- Nb6PtAg (space group Pm-3): ML-DFT (r2SCAN) estimated band gap 0.0 eV
- TmZnGa5 (space group P4/mmm): ML-DFT (r2SCAN) (remark: 4f levels left out) estimated band gap 0.0 eV
- Co12Fe10SiB6 (space group Fm-3m, #225): ML-DFT (r2SCAN) estimated band gap 0.0 eV
- Ag2GeF4Cl2 (space group I4/mmm, #139): ML-r2SCAN+rVV10 estimated band gap 2.5 eV
- Mg12SbTe10I (space group P-4m2, #115): ML-r2SCAN+rVV10 estimated band gap 2.3 eV
- Ba2GeAl (space group R3m, #160): ML-r2SCAN+rVV10 estimated band gap 0.0 eV
- La6NiAs2Se3 (space group C2/m, #12): ML-r2SCAN+rVV10 estimated band gap 0.0 eV
- TaNi2As3 (tantalum nickel arsenide) (space group Pmmn, #59): ML-r2SCAN+rVV10 estimated band gap 0.0 eV